Properties predicted by machine learning for possibly hypothetical materials (not first-principles results):

| compound | method | remark | hole barrier from the first layer into the second [eV] |
|---|---|---|---|
| AlAs/AlAsP (P fraction 0.6875) heterojunction on AlAs(110) | ML-HSE06 + SOC | this method failed a lab check | 0.21 |
| SiGe (Ge fraction 0.4375)/SiGe (Ge fraction 0.25) heterojunction on Ge(110) | ML-HSE06 + SOC | this method failed a lab check | 0.10 |
| AlGaP (Al fraction 0.5)/AlAsP (P fraction 0.3125) heterojunction on Zn0.625Mg0.375Se(001) | ML-HSE06 + SOC | this method failed a lab check | 0.07 |
| Hg0.125Zn0.875Se/GaAs0.875P0.125 on Zn0.625Cd0.375Se(001) | ML-HSE06 + SOC | this method failed a lab check | -0.74 |
| AlP0.75Sb0.25/Al0.25Ga0.75As0.375P0.625 on In0.4375Al0.5625P(001) | ML-HSE06 + SOC | this method failed a lab check | 0.00 |
| GaAs/InAlP (In fraction 0.625) heterojunction on In0.25Ga0.75As(001) | ML-HSE06 + SOC | this method failed a lab check | 0.69 |
| InAs0.9375Sb0.0625/Al0.6875Ga0.3125Sb on InP(001) | ML-HSE06 + SOC | this method failed a lab check | -0.35 |
| MgS/GaAs0.8125Sb0.1875 on Si0.875Sn0.125(001) | ML-HSE06 + SOC | this method failed a lab check | -2.48 |
| In0.0625Ga0.9375As0.625Sb0.375/Al0.0625Ga0.9375Sb on GaSb(001) | ML-HSE06 + SOC | this method failed a lab check | -0.07 |
| MgS0.75Se0.0625Te0.1875/In0.8125Al0.1875As0.75P0.25 heterojunction on GaAs(001) | ML-HSE06 + SOC | this method failed a lab check | -1.34 |
| In0.6875Ga0.3125As0.5625P0.4375/In0.3125Al0.4375Ga0.25As heterojunction on GaP0.25Sb0.75(001) | ML-HSE06 + SOC | this method failed a lab check | 0.00 |
| AlSb/In0.875Al0.125As0.75Sb0.25 heterojunction on InAs(001) | ML-HSE06 + SOC | this method failed a lab check | 0.03 |
| In0.0625Ga0.9375As/GaP0.8125Sb0.1875 on InAs(110) | ML-HSE06 + SOC | this method failed a lab check | -0.04 |
| AlGaN (Al fraction 0.1875)/InAlN (In fraction 0.3125) heterojunction on AlN(10−10) | ML-HSE06 + SOC | this method failed a lab check | -0.15 |
| In0.5Ga0.5As/In0.125Al0.75Ga0.125As0.875P0.125 on InP(001) | ML-HSE06 + SOC | this method failed a lab check | 0.30 |
| InGaAs (In fraction 0.1875)/Si heterojunction on AlAs0.9375P0.0625(110) | ML-HSE06 + SOC | this method failed a lab check | 0.20 |
| In0.625Al0.375Sb/Al0.125Ga0.875Sb on GaSb(001) | ML-HSE06 + SOC | this method failed a lab check | 0.09 |
| Ge0.90625Sn0.09375/Si0.1875Ge0.8125 on Si(110) | ML-HSE06 + SOC | this method failed a lab check | 0.43 |
| Si0.0625Ge0.9375/Si on GaAs(110) | ML-HSE06 + SOC | this method failed a lab check | 0.57 |
| In0.4375Al0.5625As0.0625P0.4375Sb0.5/GaSb heterojunction on InP(110) | ML-HSE06 + SOC | this method failed a lab check | -0.77 |
| InP/In0.3125Al0.6875As0.6875P0.3125 heterojunction on InP(110) | ML-HSE06 + SOC | this method failed a lab check | -0.11 |
| AlAs0.4375P0.5625/Al0.6875Ga0.3125As0.9375P0.0625 on GaAs(001) | ML-HSE06 + SOC | this method failed a lab check | -0.35 |
| In0.875Ga0.125As0.4375P0.5625/Hg0.3125Mg0.6875Se on ZnTe(001) | ML-HSE06 + SOC | this method failed a lab check | 0.85 |
| CdSe/SiGe (Ge fraction 0.34375) heterojunction on GaAs(110) | ML-HSE06 + SOC | this method failed a lab check | -0.68 |
| AlAs/InGaP (In fraction 0.8125) heterojunction on GaAs(001) | ML-HSE06 + SOC | this method failed a lab check | -0.18 |
| Mg0.25Zn0.75O/Mg0.125Zn0.875O on GaN(10−10) | ML-HSE06 + SOC | this method failed a lab check | -0.12 |
| In0.25Al0.125Ga0.625As/In0.6875Al0.3125P on GaAs(001) | ML-HSE06 + SOC | this method failed a lab check | 0.59 |
| ZnTe/ZnMgTe (Zn fraction 0.9375) heterojunction on MgS0.125Te0.875(001) | ML-HSE06 + SOC | this method failed a lab check | 0.06 |
| Si/In0.4375Al0.5625As on GaAs(110) | ML-HSE06 + SOC | this method failed a lab check | 0.00 |
| In0.6875Al0.25Ga0.0625As/In0.4375Al0.5625As0.375P0.625 heterojunction on InP(001) | ML-HSE06 + SOC | this method failed a lab check | 0.35 |
| AlGaP (Al fraction 0.1875)/HgZnSe (Hg fraction 0.0625) heterojunction on AlAs(001) | ML-HSE06 + SOC | this method failed a lab check | 0.41 |
| In0.75Ga0.25As0.5P0.5/Cd0.5Mg0.5S0.4375Se0.5625 on InP(001) | ML-HSE06 + SOC | this method failed a lab check | 1.25 |